Output of a DFT surrogate for real and hypothetical materials (not simulated directly).

ML-r²SCAN+D3 run on amorphous Ge22Te42Se36 (remark: a learned potential made the glass) finished: energy of formation per atom = 0.0 eV/atom
ML-DFT-r2SCAN run on Zr3Ga2 on Ga2AsP(110) finished: specific interface energy γi = -0.1 J m-2
ML-DFT-r2SCAN run on glassy Si–C–H (23 at.% Si, 65 at.% C and 12 at.% H, mass density 2.712 g cm⁻³) (remark: a learned potential made the glass) finished: low-frequency dielectric constant = 14
ML-r²SCAN+D4 run on LiMnTe₂ (P2) finished: B0 = 33 GPa
ML-r²SCAN+U run on LiNi₂AtO₆ (R3) finished: predicted bandgap = 0.7 eV
ML-r²SCAN with HSE06 band edges run on Ca2Hf7O16 (R-3), Al on Hf's site (remark: further charges may be stable) finished: (0/−1) CTL above the VBM = 1.2 eV
an ML model of a learned potential run on glassy As₂₁S₅₁Sb₂₀Te₈ finished: dens. = 3.9 g cm⁻³
ML-DFT-r2SCAN run on LaIn6Ir2Rh2 (I-42m) finished: ωp = 3.0 eV